Machine-learning estimates, not calculations

Calculations on a chalcopyrite ZnSnSb$_2$ (110)/half-Heusler ZrCoBi (110) junction with ML-predicted r2SCAN+rVV10 yield a work of separation of 2.08 J/m². With ML-predicted r2SCAN+rVV10, we obtain for an orthorhombic VB (010)/hexagonal MnAs (10$\bar{1}$1) junction a work of separation of 3.51 J/m². Calculations on a tetragonal Mo$_5$Si$_3$ (100)/monoclinic ScTaO$_4$ (010) junction with ML-predicted r2SCAN+rVV10 (remark: this method failed a lab check: work of separation) yield a work of separation of 1.33 J/m². With ML-predicted r2SCAN+rVV10, we obtain for a scheelite CaWO$_4$ (001)/cubic MnS (100) junction a work of separation of 0.89 J/m². Calculations on a cubic NbC (100)/rhombohedral NaYS$_2$ (10$\bar{1}$1) junction with ML-predicted r2SCAN+rVV10 (remark: this method failed a lab check: work of separation) yield a work of separation of 0.47 J/m². Calculations on a cubic YP (100)/cubic PdCu$_3$ (100) junction with ML-predicted r2SCAN+rVV10 yield a work of separation of 2.22 J/m². With ML-predicted r2SCAN+rVV10, we obtain for a cubic PbS (100)/rhombohedral TlBiS$_2$ (10$\bar{1}$4) junction a work of separation of 0.86 J/m². Calculations on Im-3m Ta(110) on P63/mmc AuSn(10-11) with ML-predicted r2SCAN+rVV10 yield a work of separation of 3.01 J/m². Calculations on a TaN (10$\bar{1}$1) (P$\bar{6}$m2)/cubic Si (100) junction with ML-predicted r2SCAN+rVV10 (remark: this method failed a lab check: work of separation) yield a work of separation of 3.21 J/m². With ML-predicted r2SCAN+rVV10, we obtain for P63/mmc Ru(0001) on I4/mcm Mo5Si3(110) a work of separation of 5.42 J/m². Calculations on Sr-terminated SrSnO$_3$ (010) covered by Ce (001) with ML-predicted r2SCAN+rVV10 (remark: this method failed a lab check: a work of adhesion's change between two substrates) yield a work of separation of 1.53 J/m². With ML-predicted r2SCAN+rVV10, we obtain for a hexagonal Re (10$\bar{1}$0)/cubic LuS (100) junction a work of separation of 2.46 J/m². Calculations on a hexagonal WB$_2$ (0001)/cubic HfB$_{12}$ (111) junction with ML-predicted r2SCAN+rVV10 yield a work of separation of 8.5 J/m². With ML-predicted r2SCAN+rVV10, we obtain for a cubic TiC (100)/cubic Laves phase PrPt$_2$ (110) junction a work of separation of 2.65 J/m². Calculations on P63/mmc Ti3AlC2(0001) on P63/mmc Er(10-11) with ML-predicted r2SCAN+rVV10 yield a work of separation of 3.18 J/m². Calculations on a hexagonal Hf (10$\bar{1}$0)/TiSi$_2$ (001) (Fddd) junction with ML-predicted r2SCAN+rVV10 yield a work of separation of 3.8 J/m². Calculations on Sn(100) on Ca-ended CaZrO3(010) (orthorhombic perovskite structure) with ML-predicted r2SCAN+rVV10 (remark: this method failed a lab check: a work of adhesion's change between two substrates) yield a work of separation of 0.69 J/m². With ML-predicted r2SCAN+rVV10, we obtain for P6/mmm ThNi2(10-10) on C2/m NbTe2(20-1) a work of separation of 2 J/m². With ML-predicted r2SCAN+rVV10, we obtain for Cmcm CaAg(001) on Cmc21 BaZnF4(110) (remark: this method failed a lab check: work of separation) a work of separation of 1.53 J/m². Calculations on P6/mmm NbB2(10-11) on P-3m1 Mg3Sb2(0001) with ML-predicted r2SCAN+rVV10 (remark: this method failed a lab check: work of separation) yield a work of separation of 1.41 J/m². With ML-predicted r2SCAN+rVV10, we obtain for a cubic LaPd$_3$ (111)/rhombohedral Pt$_3$Te$_4$ (0001) junction a work of separation of 1.55 J/m². Calculations on a cubic Mo$_3$Si (110)/rock-salt MgO (100) junction with ML-predicted r2SCAN+rVV10 (remark: this method failed a lab check: work of separation) yield a work of separation of 1.3 J/m². With ML-predicted r2SCAN+rVV10, we obtain for Pnma Ni2Si(001) on I-42d CuBSe2(101) (remark: this method failed a lab check: work of separation) a work of separation of 2.1 J/m². Calculations on a tetragonal Ti$_5$Si$_4$ (001)/ε-Cu$_{15}$Si$_4$ (100) junction with ML-predicted r2SCAN+rVV10 yield a work of separation of 3.66 J/m².